ML estimates for possibly hypothetical materials.

CsKGeSeO2 [No. 12] | ML-r2SCAN+rVV10 | average electron effective mass 0.42 m₀
C12H32Br2MgN4O6 [P-1] | ML-r2SCAN+rVV10 | average electron effective mass 3.4 m₀
Ca15PoS14 [No. 194] | ML-r2SCAN+rVV10 | average electron effective mass 0.54 m₀
C16H13BF2O3 [No. 2] | ML-r2SCAN+rVV10 | average electron effective mass 6.4 m₀
sodium tetrathiotantalate (Na3TaS4) [No. 62] | ML-r2SCAN+rVV10 | average electron effective mass 2.66 m₀
Rb2BaP2O6 [No. 12] | ML-r2SCAN meta-GGA | average electron effective mass 0.70 m₀
CoGe2PbS7 [No. 5] | ML-r2SCAN meta-GGA | average electron effective mass 3.3 m₀
ordered Cs0.5Li0.5CeS2 [No. 63] | ML-r2SCAN+rVV10 | average electron effective mass 0.95 m₀
Sr2AlSbO6 [No. 87] | ML-r2SCAN meta-GGA | average electron effective mass 0.37 m₀
SrHI [P4/nmm] | ML-r2SCAN+rVV10 | average electron effective mass 0.48 m₀
Li2PbZnO4 [No. 74] | ML-r2SCAN+U | average electron effective mass 0.38 m₀
MgWMo2Se6 [No. 62] | ML-r2SCAN+rVV10 | average electron effective mass 0.89 m₀
Rb3UO4 [No. 13] | ML-r2SCAN+U | average electron effective mass 6.6 m₀
Y3Te2H3Se7 [No. 62] | ML-r2SCAN meta-GGA | average electron effective mass 0.64 m₀
K2PdPt3S6 [No. 166] | ML-r2SCAN meta-GGA | average electron effective mass 0.68 m₀
ordered Mg0.5Hg0.5F2 [No. 15] | ML-r2SCAN meta-GGA | average electron effective mass 0.55 m₀